# Surrogate-model predictions for materials that may not exist (not calculations)

With ML-HSE06 + spin-orbit coupling, we obtain for the Si/AlxGa1−xAs (x = 0.75) heterojunction, coherently strained to (001)-oriented InP (remark: this method failed a lab check) a conduction band lineup (Al0.75Ga0.25As measured from Si) of 0.77 eV.

Calculations on the AlAs1−xSbx (x = 0.5625)/In0.625Al0.375As0.4375P0.5625 heterojunction, coherently strained to (001)-oriented InP with ML-HSE06 + spin-orbit coupling (remark: this method failed a lab check) yield a conduction band lineup (In0.625Al0.375As0.4375P0.5625 measured from AlAs0.4375Sb0.5625) of -0.32 eV.

Calculations on In0.625Al0.0625Ga0.3125P/In0.625Ga0.375P on GaAs(001) with ML-HSE06 + spin-orbit coupling (remark: this method failed a lab check) yield a conduction band lineup (In0.625Ga0.375P measured from In0.625Al0.0625Ga0.3125P) of -0.05 eV.

With ML-HSE06 + spin-orbit coupling, we obtain for the AlAs1−xSbx (x = 0.9375)/AlAs heterojunction, coherently strained to (001)-oriented GaAs (remark: this method failed a lab check) a conduction band lineup (AlAs measured from AlAs0.0625Sb0.9375) of 0.14 eV.

Calculations on In0.75Ga0.25As0.625P0.375/Al0.25Ga0.75Sb on InP(001) with ML-HSE06 + spin-orbit coupling (remark: this method failed a lab check) yield a conduction band lineup (Al0.25Ga0.75Sb measured from In0.75Ga0.25As0.625P0.375) of 0.84 eV.

Calculations on the ZnxCd1−xSe (x = 0.6875)/ZnS0.0625Se0.4375Te0.5 heterojunction, coherently strained to (001)-oriented GaP with ML-HSE06 + spin-orbit coupling (remark: this method failed a lab check) yield a conduction band lineup (ZnS0.0625Se0.4375Te0.5 measured from Zn0.6875Cd0.3125Se) of 0.44 eV.

With ML-HSE06 + spin-orbit coupling, we obtain for the Hg0.4375Zn0.5625S0.625Se0.0625Te0.3125/In0.5625Ga0.4375As0.75P0.25 heterojunction, coherently strained to (001)-oriented InP (remark: this method failed a lab check) a conduction band lineup (In0.5625Ga0.4375As0.75P0.25 measured from Hg0.4375Zn0.5625S0.625Se0.0625Te0.3125) of 0.10 eV.

With ML-HSE06 + spin-orbit coupling, we obtain for the AlxGa1−xP (x = 0.625)/AlxGa1−xP (x = 0.9375) heterojunction, coherently strained to (001)-oriented GaAs (remark: this method failed a lab check) a conduction band lineup (Al0.9375Ga0.0625P measured from Al0.625Ga0.375P) of -0.14 eV.

Calculations on the MgS/Si0.40625Ge0.5625Sn0.03125 heterojunction, coherently strained to (001)-oriented Si0.75Ge0.25 with ML-HSE06 + spin-orbit coupling (remark: this method failed a lab check) yield a conduction band lineup (Si0.40625Ge0.5625Sn0.03125 measured from MgS) of -0.44 eV.

With ML-HSE06 + spin-orbit coupling, we obtain for the ZnxCd1−xS (x = 0.625)/In0.3125Al0.4375Ga0.25As heterojunction, coherently strained to (001)-oriented InP (remark: this method failed a lab check) a conduction band lineup (In0.3125Al0.4375Ga0.25As measured from Zn0.625Cd0.375S) of 0.12 eV.

Calculations on the Al0.625Ga0.375As0.875P0.125/In0.0625Al0.9375As0.0625P0.9375 heterojunction, coherently strained to (001)-oriented InP with ML-HSE06 + spin-orbit coupling (remark: this method failed a lab check) yield a conduction band lineup (In0.0625Al0.9375As0.0625P0.9375 measured from Al0.625Ga0.375As0.875P0.125) of -0.33 eV.

With ML-HSE06 + spin-orbit coupling, we obtain for the ZnS0.625Se0.0625Te0.3125/In0.25Ga0.75As0.4375P0.5625 heterojunction, coherently strained to (001)-oriented GaAs (remark: this method failed a lab check) a conduction band lineup (In0.25Ga0.75As0.4375P0.5625 measured from ZnS0.625Se0.0625Te0.3125) of -0.15 eV.

With ML-HSE06 + spin-orbit coupling, we obtain for the Si1−xGex (x = 0.125)/Si heterojunction, coherently strained to (110)-oriented Si0.5Ge0.5 (remark: this method failed a lab check) a conduction band lineup (Si measured from Si0.875Ge0.125) of -0.07 eV.

Calculations on In0.25Ga0.75As0.4375P0.5625/In0.3125Al0.25Ga0.4375As on GaAs(001) with ML-HSE06 + spin-orbit coupling (remark: this method failed a lab check) yield a conduction band lineup (In0.3125Al0.25Ga0.4375As measured from In0.25Ga0.75As0.4375P0.5625) of -0.09 eV.

Calculations on the InxGa1−xSb (x = 0.625)/InP1−xSbx (x = 0.875) heterojunction, coherently strained to (001)-oriented In0.5625Al0.4375Sb with ML-HSE06 + spin-orbit coupling (remark: this method failed a lab check) yield a conduction band lineup (InP0.125Sb0.875 measured from In0.625Ga0.375Sb) of -0.05 eV.

Calculations on In0.125Ga0.875Sb/In0.1875Al0.8125As0.125Sb0.875 on GaSb(001) with ML-HSE06 + spin-orbit coupling (remark: this method failed a lab check) yield a conduction band lineup (In0.1875Al0.8125As0.125Sb0.875 measured from In0.125Ga0.875Sb) of 0.54 eV.

Calculations on the InxGa1−xN (x = 0.25)/CdxZn1−xO (x = 0.0625) heterojunction, coherently strained to (0001)-oriented AlN with ML-HSE06 + spin-orbit coupling (remark: this method failed a lab check) yield a conduction band lineup (Cd0.0625Zn0.9375O measured from In0.25Ga0.75N) of 0.15 eV.

With ML-HSE06 + spin-orbit coupling, we obtain for the CdS1−xSex (x = 0.8125)/InAs1−xPx (x = 0.5625) heterojunction, coherently strained to (001)-oriented GaSb (remark: this method failed a lab check) a conduction band lineup (InAs0.4375P0.5625 measured from CdS0.1875Se0.8125) of -0.06 eV.

With ML-HSE06 + spin-orbit coupling, we obtain for the InxAl1−xAs (x = 0.5)/AlxGa1−xSb (x = 0.0625) heterojunction, coherently strained to (110)-oriented InP (remark: this method failed a lab check) a conduction band lineup (Al0.0625Ga0.9375Sb measured from In0.5Al0.5As) of 0.22 eV.

With ML-HSE06 + spin-orbit coupling, we obtain for the GaAs/In0.4375Al0.3125Ga0.25P heterojunction, coherently strained to (001)-oriented GaAs0.5625P0.4375 (remark: this method failed a lab check) a conduction band lineup (In0.4375Al0.3125Ga0.25P measured from GaAs) of 0.06 eV.

Calculations on GaAs0.125Sb0.875/In0.5Al0.5As on InP(001) with ML-HSE06 + spin-orbit coupling (remark: this method failed a lab check) yield a conduction band lineup (In0.5Al0.5As measured from GaAs0.125Sb0.875) of -0.28 eV.

Calculations on the In0.25Al0.5625Ga0.1875Sb/In0.75Ga0.25As0.4375Sb0.5625 heterojunction, coherently strained to (001)-oriented GaSb with ML-HSE06 + spin-orbit coupling (remark: this method failed a lab check) yield a conduction band lineup (In0.75Ga0.25As0.4375Sb0.5625 measured from In0.25Al0.5625Ga0.1875Sb) of -1.03 eV.

With ML-HSE06 + spin-orbit coupling, we obtain for the CdxMg1−xTe (x = 0.625)/In0.0625Al0.9375As0.125Sb0.875 heterojunction, coherently strained to (001)-oriented Zn0.25Cd0.75Se (remark: this method failed a lab check) a conduction band lineup (In0.0625Al0.9375As0.125Sb0.875 measured from Cd0.625Mg0.375Te) of 0.15 eV.

Calculations on the InAs/Zn0.625Cd0.375S0.375Se0.625 heterojunction, coherently strained to (110)-oriented GaSb with ML-HSE06 + spin-orbit coupling (remark: this method failed a lab check) yield a conduction band lineup (Zn0.625Cd0.375S0.375Se0.625 measured from InAs) of 0.31 eV.

Calculations on Al0.6875Ga0.3125P/Al0.4375Ga0.5625As on GaAs(001) with ML-HSE06 + spin-orbit coupling (remark: this method failed a lab check) yield a conduction band lineup (Al0.4375Ga0.5625As measured from Al0.6875Ga0.3125P) of 0.55 eV.

Calculations on Al0.5625Ga0.4375Sb/InAs on GaSb(110) with ML-HSE06 + spin-orbit coupling (remark: this method failed a lab check) yield a conduction band lineup (InAs measured from Al0.5625Ga0.4375Sb) of -1.35 eV.

With ML-HSE06 + spin-orbit coupling, we obtain for InAs0.3125P0.6875/In0.4375Al0.5Ga0.0625As0.75Sb0.25 on InAs(001) (remark: this method failed a lab check) a conduction band lineup (In0.4375Al0.5Ga0.0625As0.75Sb0.25 measured from InAs0.3125P0.6875) of 0.37 eV.

With ML-HSE06 + spin-orbit coupling, we obtain for CdTe/In0.8125Al0.1875Sb on CdTe(001) (remark: this method failed a lab check) a conduction band lineup (In0.8125Al0.1875Sb measured from CdTe) of -0.25 eV.

With ML-HSE06 + spin-orbit coupling, we obtain for AlAs0.875N0.125/Al0.6875Ga0.3125P on AlAs0.25P0.75(001) (remark: this method failed a lab check) a conduction band lineup (Al0.6875Ga0.3125P measured from AlAs0.875N0.125) of -0.03 eV.

Calculations on the ZnS1−xSex (x = 0.125)/AlxGa1−xP (x = 0.1875) heterojunction, coherently strained to (001)-oriented GaAs with ML-HSE06 + spin-orbit coupling (remark: this method failed a lab check) yield a conduction band lineup (Al0.1875Ga0.8125P measured from ZnS0.875Se0.125) of -0.12 eV.

Calculations on the Al0.875Ga0.125P0.8125Sb0.1875/Al0.0625Ga0.9375As0.125P0.875 heterojunction, coherently strained to (001)-oriented AlAs0.4375P0.5625 with ML-HSE06 + spin-orbit coupling (remark: this method failed a lab check) yield a conduction band lineup (Al0.0625Ga0.9375As0.125P0.875 measured from Al0.875Ga0.125P0.8125Sb0.1875) of 0.33 eV.

With ML-HSE06 + spin-orbit coupling, we obtain for the InAs1−xSbx (x = 0.125)/InAs1−xPx (x = 0.1875) heterojunction, coherently strained to (001)-oriented GaSb (remark: this method failed a lab check) a conduction band lineup (InAs0.8125P0.1875 measured from InAs0.875Sb0.125) of 0.08 eV.